Surrogate-model predictions

According to ML-estimated HSE06, As on Zr's site next to Ti on Hf's site in HfZrO4 [Pc] (an ordered alloy) has a pairing energy (energy cost of separating the pair) for (As_{Zr}-Ti_{Hf})^{-5} from As_{Zr}^{-3} + Ti_{Hf}^{-2} of -0.44 eV. According to ML-HSE06, a sulfur-for-oxygen substitution next to a phosphorus-for-oxygen substitution (S_{O}–P_{O}) in B4 zinc oxide has a pairing energy (energy cost of separating the pair) for neutral defects of 0.3 eV. At the estimated HSE06 level, a niobium-for-zinc substitution next to a cadmium-for-indium substitution (Nb_{Zn}–Cd_{In}) in monoclinic IGZO [#10] (alloy in an ordered configuration) shows a pairing energy (energy cost of separating the pair) for EF = Ev + Eg/2 of 1.01 eV. According to surrogate r²SCAN, C migration by the vacancy mechanism in Al2O3 [C2/m] (θ-phase, on Al's site, paired with a vacancy of Al, charge -2) has a migration barrier of 3.4 eV.